# Approximate values from a learned model for known or invented materials (not first-principles results)

ML-HSE06 + spin-orbit coupling run on CdS0.5Se0.5/In0.25Al0.4375Ga0.3125Sb on In0.8125Al0.1875Sb(001) (remark: this method failed a lab check) finished: band offset CBM(In0.25Al0.4375Ga0.3125Sb) − CBM(CdS0.5Se0.5) = 0.76 eV
ML-HSE06 + spin-orbit coupling run on In0.5Ga0.5P/Al0.6875Ga0.3125As on GaAs(110) (remark: this method failed a lab check) finished: band offset CBM(Al0.6875Ga0.3125As) − CBM(In0.5Ga0.5P) = 0.10 eV
ML-HSE06 + spin-orbit coupling run on GaP–Al0.9375In0.0625As heterointerface (substrate: InP(001)) (remark: this method failed a lab check) finished: band offset CBM(In0.0625Al0.9375As) − CBM(GaP) = 0.31 eV
ML-HSE06 + spin-orbit coupling run on AlP0.1875As0.8125–GaP0.9375As0.0625 heterointerface (substrate: In0.25Al0.75P(110)) (remark: this method failed a lab check) finished: band offset CBM(GaAs0.0625P0.9375) − CBM(AlAs0.8125P0.1875) = 0.35 eV
ML-HSE06 + spin-orbit coupling run on MgTe0.5625S0.4375–Mg0.4375Cd0.5625Se heterointerface (substrate: InAs(001)) (remark: this method failed a lab check) finished: band offset CBM(Cd0.5625Mg0.4375Se) − CBM(MgS0.4375Te0.5625) = -1.04 eV
ML-HSE06 + spin-orbit coupling run on InAs–In0.625Al0.1875Ga0.1875As0.125Sb0.875 heterointerface (substrate: InAs0.375Sb0.625(110)) (remark: this method failed a lab check) finished: band offset CBM(In0.625Al0.1875Ga0.1875As0.125Sb0.875) − CBM(InAs) = 0.93 eV
ML-HSE06 + spin-orbit coupling run on Ga0.75Al0.25P–GaAs0.125P0.625Sb0.25 heterointerface (substrate: In0.1875Ga0.8125P(001)) (remark: this method failed a lab check) finished: band offset CBM(GaAs0.125P0.625Sb0.25) − CBM(Al0.25Ga0.75P) = 0.17 eV
ML-HSE06 + spin-orbit coupling run on GaAs0.4375P0.5625/Al0.5Ga0.5P0.625Sb0.375 on GaAs(001) (remark: this method failed a lab check) finished: band offset CBM(Al0.5Ga0.5P0.625Sb0.375) − CBM(GaAs0.4375P0.5625) = -0.08 eV
ML-HSE06 + spin-orbit coupling run on Ga0.625In0.375As–In0.375Al0.3125Ga0.3125P heterointerface (substrate: GaAs(001)) (remark: this method failed a lab check) finished: band offset CBM(In0.375Al0.3125Ga0.3125P) − CBM(In0.375Ga0.625As) = 0.53 eV
ML-HSE06 + spin-orbit coupling run on MgS/In0.125Al0.1875Ga0.6875As on GaAs(001) (remark: this method failed a lab check) finished: band offset CBM(In0.125Al0.1875Ga0.6875As) − CBM(MgS) = -0.46 eV
ML-HSE06 + spin-orbit coupling run on Ga0.25Al0.75As–In0.5Al0.5As0.5P0.5 heterointerface (substrate: GaAs(001)) (remark: this method failed a lab check) finished: band offset CBM(In0.5Al0.5As0.5P0.5) − CBM(Al0.75Ga0.25As) = -0.02 eV
ML-HSE06 + spin-orbit coupling run on Hg0.25Zn0.75S0.9375Te0.0625–In0.5625Al0.0625Ga0.375As heterointerface (substrate: InP(001)) (remark: this method failed a lab check) finished: band offset CBM(In0.5625Al0.0625Ga0.375As) − CBM(Hg0.25Zn0.75S0.9375Te0.0625) = -0.18 eV
ML-HSE06 + spin-orbit coupling run on InP0.5625As0.4375–Ga0.4375Al0.5625As heterointerface (substrate: InP(001)) (remark: this method failed a lab check) finished: band offset CBM(Al0.5625Ga0.4375As) − CBM(InAs0.4375P0.5625) = 0.65 eV
ML-HSE06 + spin-orbit coupling run on Hg0.3125Zn0.6875Se/Cd0.4375Mg0.5625S on GaAs(110) (remark: this method failed a lab check) finished: band offset CBM(Cd0.4375Mg0.5625S) − CBM(Hg0.3125Zn0.6875Se) = 0.66 eV
ML-HSE06 + spin-orbit coupling run on Ga0.4375Al0.5625P–Ga0.0625In0.9375P heterointerface (substrate: GaAs(001)) (remark: this method failed a lab check) finished: band offset CBM(In0.9375Ga0.0625P) − CBM(Al0.5625Ga0.4375P) = -0.07 eV
ML-HSE06 + spin-orbit coupling run on GaSb0.6875P0.3125–Ga0.125In0.875As heterointerface (substrate: Ge(110)) (remark: this method failed a lab check) finished: band offset CBM(In0.875Ga0.125As) − CBM(GaP0.3125Sb0.6875) = -0.54 eV